Surrogate-model predictions

TiO₂(100) (P4₂/mnm)/PbF₄(001) interface by surrogate r²SCAN+rVV10 -> W_sep 0.72 J/m²
KNdS₂(0001)/Mg₂Sn(111) interface by surrogate r²SCAN+rVV10 -> W_sep 0.37 J/m²